Surrogate-model predictions

Formula; Method; Work per unit area to separate the interface into two free surfaces [J/m^2]
tetragonal TaAs(101) with a fcc Th(111) overlayer; ML-r2SCAN+rVV10; 3.03
rhombohedral B6As(0001) with a cubic BP(111)A overlayer; ML-r2SCAN+rVV10; 4.15